Machine-learning estimates for materials that may not exist.

With ML-DD-r2SCANH with spin-orbit coupling, we obtain for Cd₃Se₂S (C2) an excess of the least direct gap over the band gap by DD-r2SCANH of 0.000 eV.

Calculations on Nb₆GaBO₁₈ (C2) with ML-r2SCAN yield a total infrared intensity of 47485 km/mol.

Calculations on sulfur dichloride (SCl₂) (P1) with ML-DD-r2SCANH with spin-orbit coupling yield an excess of the least direct gap over the band gap by DD-r2SCANH of 0.103 eV.

With ML-r2SCAN, we obtain for La4Au3C5 (C2/m) a hydrostatic bulk modulus of 77 GPa.

Calculations on Zr₂SbAu (R3) with ML-r2SCAN yield a states at the Fermi level of 0.615 per eV per atom.

With ML-r2SCAN, we obtain for NbZnSiSn (F-43m) a formation energy with spin-orbit coupling of -0.02 eV/atom.

Calculations on Mg2SiTe2S2 (P21/m) (at 300 K) with ML-r2SCAN+rVV10 yield a heat capacity weighted anharmonic linewidth percent of frequency of 3.88.

Calculations on HgPr₂ZnO₅ (I4/mcm) with ML-r2SCAN yield an electron polaron mass of 0.66 m_e.